Output of a DFT surrogate (not first-principles results):

Within ML-r²SCAN, Ca2Ni3Zn (No. 123) is found to have a R(650 nm) of 61.6 %.